Q: What does ML-r2SCAN+rVV10 with HSE06 band edges give for monolayer ZrS2 supported on WSi2(110) (remark: this method failed a lab check)?
A: The Ec − EF at the interface is 0.38 eV.